Output of a DFT surrogate for materials that may not exist (not calculations)

Crystal  Space group  Theory  Static dielectric constant
Mg$_3$WO$_6$  P2$_1$/c  ML-HSE06  26.3
BaLuFe4O7  No. 4  ML-r2SCAN+U and HSE06  17.4